Source of all values: a machine-learned model estimating the named method's output, not calculations or measurements. Some random noise has been added.

Going by ML-predicted HSE06, the pair binding energy (neutral charge states, negative if unbound) for the nearest-neighbour pair of Na at a site normally held by Si and Ga substituting for Ge in SiGe, ordered as zinc blende (the real alloy is random) should be 1.0 eV.
With ML-predicted HSE06, the neutral-state binding energy for H on the Si sublattice directly beside Hf at a site normally held by Ge in SiGe (F-43m) is 2.7 eV.
If you need the total association energy (energy released when the vacancy and all dopants come together, all species neutral) for the SBe2V complex in Ge, ML-predicted HSE06 gives 3.8 eV.
Going by ML-predicted HSE06, the neutral-pair binding energy for a defect pair in Ge with an extra W atom between lattice sites next to Li at a site normally held by Ge should be 2.5 eV.
Using ML-predicted HSE06, we find that the neutral binding energy (referenced to the two isolated neutral defects, positive if pairing is favoured) for substitutional La and the Pd_i defect in adjacent positions in the Si (Fd-3m) lattice is about 2.6 eV.
